Estimates, from a fitted model

Update: Cu$_{0.9}$Ag$_{0.1}$I (No. 216) ML-estimated E_g is 2.40 electron volts.
Update: Cs$_2$Dy$_{0.8}$AgBi$_{0.2}$Br$_6$ (No. 225) ML-estimated E_g is 4.31 electron volts.
Update: Ca$_6$Ga$_4$Cu$_3$Cl$_6$O$_{12}$ ML-estimated E_g is 2.70 electron volts.
Update: KAg2BiSe3 ML-estimated E_g is 0.71 electron volts.
Update: Ga$_{0.796}$Al$_{0.204}$As$_{0.2}$Sb$_{0.8}$ ML-estimated E_g is 1.20 electron volts.
Update: YbH$_6$S$_2$NO$_9$ ML-estimated E_g is 3.54 electron volts.
Update: CsDyCdHgSe$_4$ ML-estimated E_g is 2.43 electron volts.
Update: Ba2ZnO2Br2 (I4/mmm) ML-estimated E_g is 3.97 electron volts.
Update: MgPb2Se14Tb6 ML-estimated E_g is 1.33 electron volts.
Update: Pt0.0194Ba0.9506S2 ML-estimated E_g is 2.31 electron volts.
Update: YWN$_3$ ML-estimated E_g is 1.52 electron volts.
Update: CaYB$_3$O$_7$ (No. 4) ML-estimated E_g is 7.36 electron volts.
Update: Te$_{1.76}$WSe$_{0.24}$ ML-estimated E_g is 0.79 electron volts.
Update: In$_{0.34}$Ga$_{1.66}$Ru ML-estimated E_g is 0.17 electron volts.
Update: Cl$_6$Cs$_4$Mn ML-estimated E_g is 4.90 electron volts.
Update: Sr$_3$Dy$_2$P$_4$S$_{16}$ ML-estimated E_g is 3.10 electron volts.